# Surrogate-model predictions for real and hypothetical materials

NbAu2 deposited on AlGaAs2(110); ML-r²SCAN with HSE06 band edges (remark: this method failed a lab check); electron barrier: 1.0 eV
TlYGeS3 [P21/m, No. 11]; ML-HSE06 hybrid DFT; estimated band gap: 1.5 eV
Zr2Si deposited on AlGaAs2(110); ML-r2SCAN meta-GGA; interface energy: 0.6 J/m²
(100)-oriented LiV6Cu7 surface [C2/m, No. 12]; an ML model of the study of adsorption in HSE06+D4 (starting from r²SCAN's structures); adsorption energy of OH by HSE06+D4: -1.3 eV